{"formula": "RbPrMgSe3", "sg": "Cmcm", "xc": "ML-r2SCAN+rVV10", "volume per atom [Å³/atom]": 31.3}
{"formula": "O4MnGa", "sg": "P4/mmm", "xc": "ML-r²SCAN", "daylight transmittance of a 10 nm film [%]": 68.1}
{"formula": "La₂CrSbO₇", "sg": "No. 74", "case": "T/K = 300", "xc": "ML-r2SCAN+U", "frequency below which phonons contribute 90% of κL [cm^-1]": 223}
{"formula": "Ca₃Ni₁₂Sb₈Te₃Mo₁₀", "sg": "No. 216", "xc": "ML-r²SCAN", "unscreened Drude ħω_p [eV]": 1.44}
{"formula": "Tm₂Mo₂C₃", "sg": "No. 12", "xc": "ML-r²SCAN", "Poisson's ratio": 0.259}
{"formula": "Cs₂TaMnCuS₅", "sg": "No. 70", "xc": "ML-r2SCAN+rVV10 and r2SCAN", "Fröhlich α (electrons)": 4.3}
{"formula": "SmZn₂Cu₉", "sg": "No. 194", "xc": "ML-r²SCAN", "interband contribution to ε2 at 1.25 eV": 28.1}
{"formula": "Ca₂Cu₃RuIn₄", "sg": "No. 115", "xc": "ML-r²SCAN", "E [GPa]": 60}